Approximate values from a learned model for possibly hypothetical materials (not calculations).

| formula | case | theory | enthalpy of dissolution of the solute from its elemental form [eV] |
|---|---|---|---|
| alpha-Ta | dilute P impurity | ML-r²SCAN | -0.73 |